1. ordered Ge1.5Si0.5Cu (Cmmm, #65): ML-r2SCAN CIELAB lightness 80.4
2. Pu2MoCl9 (plutonium molybdenum chloride) (P-1, #2): ML-r²SCAN+U+rVV10 Debye characteristic temperature from the first moment of the phonon spectrum 305 K
3. Ag2Ga2Te3S (C2, #5), Fe dopant on a Ga site, in the growth limit that most favours this defect: ML-r²SCAN+rVV10 with HSE06 band edges (remark: further charges may be stable) ΔE_f(q = -1) with the Fermi energy at the VBM 1.14 eV
4. ScTeI (Pmmn, #59): ML-r²SCAN+rVV10 shifted to the HSE06 gap refractive index along the c axis at 589 nm 2.94
5. intermetallic Ca2ZnAl3 (Fmmm, #69): ML-r2SCAN CIELAB lightness 81.6
6. Sr3Ca3Te4N2 (P-62m, #189): ML-r²SCAN+rVV10 and r²SCAN largest squared electromechanical coupling factor for thickness-shear vibration 0.7 %
7. NaLi2PSe4 (I-42m): ML-r2SCAN estimated direct band gap 1.79 eV
8. Ca2ZnIn (P4/mmm): ML-r2SCAN reflectivity at the bottom of the spectral dip 51.7 %
9. intermetallic Ca3Pd2Ag (Cmmm, #65): ML-r2SCAN absorptive part of the interband relative permittivity at 1.5 eV 20.6
10. CuLa (P4/nmm): ML-r2SCAN resistivity–mean free path product along the worst axis 16.4 ×10⁻¹⁶ Ω m²
11. RbNa2AsO4 (I-42m, #121): ML-r2SCAN electron Fröhlich coupling constant 3.06
12. film of orthorhombic AlInN2 (100) [wurtzite (11-20)] on tetragonal NdOBr (001): ML-r²SCAN+rVV10 interface dipole 0.42 eV